| Crystal | Theory | Remark | ΔE_form [eV/atom] |
|---|---|---|---|
| glassy Y₀.₅₈Si₀.₂₆Ta₀.₁₆O₁.₇₉ | ML-DFT (r2SCAN) | a learned potential made the glass | -3.4 |
| glassy TaSiYOxNy (Ta:Si:Y = 40:35:25, O:N = 64:36) | ML-DFT (r2SCAN) | a learned potential made the glass | -2.4 |
| glassy SiYLaOxNy (Si:Y:La = 64:19:17, O:N = 64:36) | ML-DFT (r2SCAN) | a learned potential made the glass | -2.5 |
| glassy As₁₅Se₇₂Si₁₃ | ML-r²SCAN+D3 | a learned potential made the glass | -0.1 |
| glassy Si₀.₇₉Y₀.₁₃Mg₀.₀₈O₁.₈₅₅ | ML-DFT (r2SCAN) | a learned potential made the glass | -3.0 |
| glassy As₁₃Ga₆Te₈₁ | ML-r²SCAN+D3 | a learned potential made the glass | 0.1 |
| amorphous Sb38As12S50 | ML-r²SCAN+D3 | a learned potential made the glass | -0.1 |
| amorphous Al71As29 oxynitride with 28% N | ML-DFT (r2SCAN) | a learned potential made the glass | -2.3 |
| glassy Se₀.₅Ge₀.₃Te₀.₂ | ML-r²SCAN+D3 | a learned potential made the glass | -0.1 |
| glassy S₃₉Si₁₃Te₄₈ | ML-r²SCAN+D3 | a learned potential made the glass | -0.2 |
| glassy Ga₇Sb₃₂Te₆₁ | ML-r²SCAN+D3 | a learned potential made the glass | 0.0 |
| glassy Si₀.₄₂La₀.₃₆Ta₀.₂₂O₁.₉₃ | ML-DFT (r2SCAN) | a learned potential made the glass | -3.3 |
| non-crystalline Si19.2Y13Al4O63.8 | ML-DFT (r2SCAN) | a learned potential made the glass | -3.3 |
| amorphous Ge41Ga14Se21Te24 | ML-r²SCAN+D3 | a learned potential made the glass | -0.1 |
| glassy TaScYOxNy (Ta:Sc:Y = 49:36:15, O:N = 60:40) | ML-DFT (r2SCAN) | a learned potential made the glass | -2.4 |
| amorphous Si79Sr21 oxide | ML-DFT (r2SCAN) | a learned potential made the glass | -3.0 |
| glassy TeAlSrOxNy (Te:Al:Sr = 64:25:11, O:N = 90:10) | ML-DFT (r2SCAN) | a learned potential made the glass | -1.9 |
| glassy As₄₁S₄₆Si₁₃ | ML-r²SCAN+D3 | a learned potential made the glass | -0.2 |
| glassy SiMgYOxNy (Si:Mg:Y = 73:17:10, O:N = 63:37) | ML-DFT (r2SCAN) | a learned potential made the glass | -2.2 |
| amorphous Ga7Sb7Se66Te20 | ML-r²SCAN+D3 | a learned potential made the glass | -0.1 |
| amorphous Al63Si37 oxide | ML-DFT (r2SCAN) | a learned potential made the glass | -3.0 |
| glassy Sc₀.₄₂Al₀.₂₆Si₀.₂₄Mg₀.₀₈O₁.₅₈ | ML-DFT (r2SCAN) | a learned potential made the glass | -3.3 |
| glassy SiAlOxNy (Si:Al = 66:34, O:N = 67:33) | ML-DFT (r2SCAN) | a learned potential made the glass | -2.3 |
| glassy Si₀.₆₄Al₀.₁₉Y₀.₁₇O₁.₈₂ | ML-DFT (r2SCAN) | a learned potential made the glass | -3.1 |